Machine-learning estimates for possibly hypothetical materials (not first-principles results)

[ML-r2SCAN] interface between crystalline V3Zr and a-ZrO2, with 7 interfacial O atoms per nm² (remark: a learned potential made the glass): unrelaxed W_sep = 3.13 J m⁻²
[ML-r2SCAN] ZnMn4S5 [I-4m2]: shear modulus G = 21.3 GPa
[ML-r²SCAN+U] NiSnF6 [P-1], (111) surface, from the bulk band edges: VBM depth below vacuum = 9.65 eV
[ML-r2SCAN] amorphous germanium-tellurium-selenium (12 at.% Ge, 29 at.% Te and 59 at.% Se) (remark: a learned potential made the glass): zero-frequency dielectric constant = 15.2
[ML-PBEsol] Ba8Pt5 [R-3m]: ΔHf = -0.62 eV atom⁻¹
[ML-HSE06] a-Si23.6Al11.6O64.7 (remark: a learned potential made the glass): estimated Eg including tail states = 5.92 eV
[ML-HSE06+SOC] In0.25Ga0.75As0.0625P0.9375/In0.5625Ga0.4375As0.1875P0.8125 heterojunction, coherently strained to (001)-oriented In0.25Al0.75As (remark: this method failed a lab check): conduction-band offset (In0.5625Ga0.4375As0.1875P0.8125 minus In0.25Ga0.75As0.0625P0.9375) = -0.18 eV
[ML-r2SCAN] SrYAlSe4(101) [P2_1/m]: VBM depth below vacuum = 5.53 eV